Formula & Functional & Remark & Result \\
\hline
interface of AlxGa1−xSb (x = 0.125) with AlxGa1−xSb (x = 0.4375) on GaSb(001) & ML-HSE06 with spin–orbit coupling & this method failed a lab check & CBO (Al0.4375Ga0.5625Sb − Al0.125Ga0.875Sb) 0.3 eV \\
interface of AlxGa1−xSb (x = 0.125) with AlxGa1−xSb (x = 0.0625) on GaSb(001) & ML-HSE06 with spin–orbit coupling & this method failed a lab check & CBO (Al0.0625Ga0.9375Sb − Al0.125Ga0.875Sb) -0.1 eV \\
interface of AlSb with AlAs1−xSbx (x = 0.125) on GaSb(001) & ML-HSE06 with spin–orbit coupling & this method failed a lab check & CBO (AlAs0.875Sb0.125 − AlSb) -0.6 eV \\
interface of Si1−xGex (x = 0.40625) with Si1−xGex (x = 0.6875) on Ge(001) & ML-HSE06 with spin–orbit coupling & this method failed a lab check & CBO (Si0.3125Ge0.6875 − Si0.59375Ge0.40625) 0.3 eV \\
interface of AlxGa1−xAs (x = 0.1875) with InxGa1−xAs (x = 0.5) on GaAs(001) & ML-HSE06 with spin–orbit coupling & this method failed a lab check & CBO (In0.5Ga0.5As − Al0.1875Ga0.8125As) -0.5 eV \\
interface of Si0.625Ge0.3125Sn0.0625 with AlAs on GaAs(001) & ML-HSE06 with spin–orbit coupling & this method failed a lab check & CBO (AlAs − Si0.625Ge0.3125Sn0.0625) 0.2 eV \\
interface of In0.1875Ga0.8125As0.75P0.25 with GaAs1−xPx (x = 0.75) on GaAs(001) & ML-HSE06 with spin–orbit coupling & this method failed a lab check & CBO (GaAs0.25P0.75 − In0.1875Ga0.8125As0.75P0.25) 0.2 eV \\
interface of InxGa1−xAs (x = 0.5) with InxAl1−xP (x = 0.625) on In0.32Ga0.68As(110) & ML-HSE06 with spin–orbit coupling & this method failed a lab check & CBO (In0.625Al0.375P − In0.5Ga0.5As) 0.7 eV \\
interface of In0.625Al0.0625Ga0.3125As0.625P0.375 with In0.25Al0.75As0.625Sb0.375 on InP(001) & ML-HSE06 with spin–orbit coupling & this method failed a lab check & CBO (In0.25Al0.75As0.625Sb0.375 − In0.625Al0.0625Ga0.3125As0.625P0.375) 0.8 eV \\
interface of AlxGa1−xAs (x = 0.8125) with Al0.125Ga0.875As0.9375P0.0625 on Si0.75Ge0.25(001) & ML-HSE06 with spin–orbit coupling & this method failed a lab check & CBO (Al0.125Ga0.875As0.9375P0.0625 − Al0.8125Ga0.1875As) 0.1 eV \\
In0.5Ga0.5As/ZnS0.75Te0.25 on In0.6875Al0.3125P(110) & ML-HSE06 with spin–orbit coupling & this method failed a lab check & CBO (ZnS0.75Te0.25 − In0.5Ga0.5As) 0.4 eV \\
GaAs0.125Sb0.875/In0.8125Al0.1875P0.625Sb0.375 on InAs(001) & ML-HSE06 with spin–orbit coupling & this method failed a lab check & CBO (In0.8125Al0.1875P0.625Sb0.375 − GaAs0.125Sb0.875) -0.1 eV \\
interface of InP with In0.5Al0.5As0.75P0.25 on GaAs(001) & ML-HSE06 with spin–orbit coupling & this method failed a lab check & CBO (In0.5Al0.5As0.75P0.25 − InP) 0.4 eV \\
interface of ZnxCd1−xSe (x = 0.4375) with InxAl1−xAs (x = 0.875) on InP(001) & ML-HSE06 with spin–orbit coupling & this method failed a lab check & CBO (In0.875Al0.125As − Zn0.4375Cd0.5625Se) -0.2 eV \\
interface of CdxMg1−xSe (x = 0.5) with Al0.5625Ga0.4375P0.375Sb0.625 on GaAs(110) & ML-HSE06 with spin–orbit coupling & this method failed a lab check & CBO (Al0.5625Ga0.4375P0.375Sb0.625 − Cd0.5Mg0.5Se) 0.3 eV \\
interface of AlxGa1−xAs (x = 0.75) with Al0.875Ga0.125As0.75P0.25 on GaAs(001) & ML-HSE06 with spin–orbit coupling & this method failed a lab check & CBO (Al0.875Ga0.125As0.75P0.25 − Al0.75Ga0.25As) -0.2 eV \\